According to ML-r2SCAN+rVV10 with HSE06 band edges, the Pt(111) (Fm-3m)/Sc2Te3(001) (Fddd) interface (remark: this method failed a lab check) has an n-SBH of 0.25 eV.
At the ML-r2SCAN+rVV10 with HSE06 band edges level, P21/c MoO2(10-1) on R-3m KErS2(0001) (remark: this method failed a lab check; 4f levels left out) shows an n-SBH of 2.95 eV.
According to ML-r2SCAN+rVV10 with HSE06 band edges, the YH2(111) (Fm-3m)/MgBr2(0001) (P-3m1) interface (remark: this method failed a lab check) has an n-SBH of 0.13 eV.
At the ML-r2SCAN+rVV10 with HSE06 band edges level, Fm-3m YSe(100) on R-3m SrCN2(01-12) (remark: this method failed a lab check) shows an n-SBH of 0.68 eV.